Neural-network predictions for real and hypothetical materials (not first-principles results):

ML-r2SCAN+rVV10 predicts that fcc Pt (100) on top of rhombohedral GeTe (11-20) (remark: this method failed a lab check) has a work of separation of 3.01 J/m². ML-r2SCAN predicts that amorphous Hf54Ti34Zr12 oxide (remark: a learned potential made the glass) has a static dielectric constant of 22.6. ML-r2SCAN+rVV10 with HSE06 band edges gives Fm-3m CeO2(111) on P63/mmc SrAgP(0001) a valence offset (film less substrate) of -2.98 eV. ML-r2SCAN, quasi-harmonic to first order predicts that Pb2SSe (Fd-3m) has a mean linear thermal expansion at 300 K by r2SCAN of 23.8 10⁻⁶/K. ML-r2SCAN gives Au1 Nb5 Pd4 (P4/mmm, #123) an energy of formation of -0.28 eV/atom. ML-r2SCAN+rVV10 predicts that a-Hf–Si–Zr–O–N (24.9 at.% Hf, 8.4 at.% Si, 5 at.% Zr, 32.1 at.% O and 29.6 at.% N) (remark: a learned potential made the glass) has a density of 8.05 g/cm³. ML-r2SCAN predicts that C32 Cd1 Ni7 O32 (P-1, #2) has an electronic permittivity by r2SCAN of 3.07. ML-r2SCAN+rVV10 with HSE06 band edges gives cubic RuAl (100) deposited on orthorhombic OsAs2 (101) (remark: this method failed a lab check) an electron barrier of 0.61 eV. ML-LDA gives the (100) surface of Pr2VCrGe2 (C2/m) a surface energy of 1.27 J/m2. ML-r2SCAN+rVV10 with HSE06 band edges gives antisite Te on the Ca sublattice in B1 Ca4 S2 Sc7 Te14 (Cc, #9) (at the allowed chemical potentials that minimize its formation energy) (remark: further charges may be stable) a formation energy with Fermi level in mid gap of 1.23 eV. ML-r2SCAN+rVV10 gives cubic YIr2 (110) on top of half-Heusler NbFeSb (110) (remark: this method failed a lab check) a work of separation of 3.93 J/m². ML-r2SCAN predicts that Ge9 N14 Nb5 W3 (P2/c, #13) has a plasma frequency of 2.95 eV. ML-r2SCAN predicts that Ga1 Hf8 Mg3 (P63mc, #186) has a shear modulus of 46.6 GPa. ML-r2SCAN+rVV10 predicts that pyrite-type RuTe2 (100) on top of cubic Ge (100), lattice match 2 (remark: this method failed a lab check) has a work of separation of 1.41 J/m². ML-r2SCAN gives B1 Ru6 (C2/c, #15) a bulk modulus of 317 GPa. ML-HSE06 gives the Si1 Te2(1 0 0) surface (C2/c, #15) (from the bulk band edges) an ionization energy of 5.36 eV. ML-r2SCAN gives Ba3CaSn3 (Cmcm) a shear modulus of 18.9 GPa. ML-r2SCAN+rVV10 gives a neutral W vacancy defect in Be15 S16 W1 (I-43m, #217) (tungsten chemical potential at its upper limit) a defect formation energy of 0.04 eV. ML-HSE06, on the structure from r2SCAN+U gives Hf1 In6 K1 Li1 O12 (P-1, #2) an electronic permittivity of 3.59. ML-HSE06+SOC predicts that the Ge/Si0.65625Ge0.28125Sn0.0625 heterojunction (substrate: Si0.75Ge0.25(001)) (remark: this method failed a lab check) has a hole barrier from the first layer into the second of 0.53 eV. ML-r2SCAN+rVV10 gives FeB-type ZrGe (010) on top of tetragonal SnO2 (100) (remark: this method failed a lab check) a work of separation of 2.47 J/m². ML-r2SCAN gives amorphous La79Si18Y3 oxynitride with 27% N (remark: a learned potential made the glass) a formation energy of -2.79 eV/atom. ML-r2SCAN+rVV10 with HSE06 band edges predicts that P4/nmm NaMgAs(001) on P3221 SiO2(10-10) has a valence offset (film less substrate) of 4.08 eV. ML-r2SCAN+rVV10 gives Re(0001) on Mg-ended KMgF3(001) (cubic perovskite structure) (remark: this method failed a lab check) a work of separation of 0.55 J/m². ML-r2SCAN gives Zn in Pd at 550 K a free energy of segregation to grain boundaries of -0.12 eV. ML-r2SCAN+rVV10 gives C10H20CuN2O4 (P1, #1) a bulk modulus of 14.9 GPa. ML-r2SCAN+rVV10 gives amorphous Hf37Si31W19Sn13 oxide (remark: a learned potential made the glass) a Young's modulus of 75 GPa. ML-RPBE predicts that the Cr1 Te2(10-11) surface (P-3m1, #164) has an adsorption energy of S by RPBE of 0.31 eV. ML-r2SCAN predicts that B26 F1 P3 Sr1 (P-1, #2) (remark: without LO-TO splitting) has a top optical phonon of 1098 cm-1. ML-r2SCAN gives Os3Ta on amorphous SiO2 (remark: a learned potential made the glass) a unrelaxed work of separation of 1.37 J/m². ML-r2SCAN+rVV10 gives In4 Sc3 Se24 Y9 (Cmc21, #36) a hole mass of 1.08 m_e. ML-r2SCAN+rVV10 gives Hf2 S1 Se1 Te4 Tl4 (P-1, #2) a mean electron mass of 0.64 m_e.